Estimated by a model fitted to DFT

wurtzite ZnO [P6₃mc, hexagonal], Cl_O–Feᵢ complex | surrogate HSE06 | complex binding energy for Fermi level at the valence band maximum (energy cost of separating the pair): -1.54 eV
diamond-cubic Ge [Fd3̄m, cubic], B_Ge–Kᵢ complex | ML-predicted HSE06 | complex binding energy for (B_Ge–Kᵢ)⁰ from B_Ge⁻ + Kᵢ⁺ (energy cost of separating the pair): 0.29 eV